A fitted model's guesses for materials that may not exist

[ML-r²SCAN] Cu3Hf deposited on a-HfO2, with 2 interfacial O atoms per nm² (remark: a learned potential made the glass; this method failed a lab check): effective workfunction Φ_eff = 3.90 eV
[ML-r2SCAN with HSE06 band edges] tetragonal cadmium zinc sulfide (CdZnS2) [P-4m2, no. 115], point defect As_S (remark: further charges may be stable): charge-state transition level (0/-) referenced to the VBM = 1.16 eV
[ML-r²SCAN] monoclinic C8H8B2F4 [P21/c, no. 14]: average electron effective mass = 2.9 m0
[ML-r²SCAN] amorphous Ta77Si15La8 oxide (remark: a learned potential made the glass): static dielectric constant ε0 = 15.8
[ML-r2SCAN+U] orthorhombic FeY3Se2O12 [Cmm2, no. 35]: estimated electronic band gap = 2.22 eV
[ML-r²SCAN] BaMnPF [P4/nmm], neutral Mn vacancy, Mn-rich: defect formation enthalpy ΔHf = 2.79 eV
[ML-r2SCAN with HSE06 band edges] monoclinic SrZn2(AsO4)2 [P21/c, no. 14], point defect N_O (remark: further charges may be stable): charge-state transition level (+/0) referenced to the VBM = 1.19 eV
[ML-r2SCAN+rVV10] Os(0001)/matlockite-type BiOCl(001) interface (remark: this method failed a lab check): separation work = 0.52 J m-2
[ML-RPBE] hexagonal calcium palladium silicide (CaPdSi) [P-62m, no. 189], (11-21) surface: C adsorption energy (RPBE) = 2.85 eV
[ML-r2SCAN+rVV10] film of cubic RuSi(100) on orthorhombic Ir2Si(100) (remark: this method failed a lab check): ideal work of separation (W_sep) = 4.79 J m-2
[ML-r2SCAN+rVV10 with HSE06 band edges] V(110) on Hf-ended SrHfO3(101) (orthorhombic perovskite structure): n-type Schottky barrier height = 1.75 eV
[ML-r2SCAN+rVV10] trigonal Al3Mo2 intermetallic [P-3m1, no. 164]: enthalpy of formation = -0.13 eV atom⁻¹